Values estimated by a neural network for known or invented materials (not first-principles results):

## non-crystalline germanium-arsenic-tellurium-selenium (12 at.% Ge, 42 at.% As, 35 at.% Te and 11 at.% Se)
an ML model of a learned potential results
density: 4.94 g/cm³

## non-crystalline Si₂₆.₈Al₉.₁Y₃.₆O₃₆.₃N₂₄.₂
an ML model of a learned potential results
density: 3.00 g/cm³

## non-crystalline Si₁₈.₅La₁₄.₈Al₃.₇O₅₉.₂N₃.₈
an ML model of a learned potential results
density: 4.23 g/cm³

## amorphous As35Ge14Te51
an ML model of a learned potential results
density: 5.18 g/cm³